La3NiO6 in Cmc21; ML-DFT-r2SCAN; ∂E<sub>g</sub>/∂p -11 meV/GPa
H10C13I2N2O in C2/m; ML-r2SCAN+rVV10; vibrational Helmholtz energy A<sub>vib</sub> at 600 K 119 meV atom⁻¹
intermetallic Zr<sub>2</sub>CoAu<sub>9</sub> in No. 123; ML-DFT-r2SCAN; D<sub>calc</sub> 15.8 g cm⁻³
La<sub>6</sub>Ge<sub>4</sub>Te<sub>15</sub> in No. 26; ML-r2SCAN+rVV10; predicted smallest direct gap 0.51 eV
GdZrIn<sub>2</sub>AuO<sub>8</sub> in No. 9, O<sub>i</sub> defect, at the allowed chemical potentials that minimize its formation energy; ML-r2SCAN with HSE06 band edges (remark: further charges may be stable); defect formation energy ΔH<sub>D</sub>,q (q = +2, E<sub>F</sub> = E<sub>V</sub>) 1.23 eV
ScMn in P4/mmm; ML-DFT-r2SCAN; interband contribution to ε<sub>2</sub> at 0.75 eV 27.7
cesium calcium gallium antimonide (CsCa<sub>5</sub>Ga<sub>3</sub>Sb<sub>12</sub>) in No. 12; ML-DFT-r2SCAN; E<sub>bind</sub> of the hole polaron 8.9 meV
Sc5Ta6Mn3ZnSn3 in P2; ML-DFT-r2SCAN; reflectance (λ = 633 nm) 53.7 %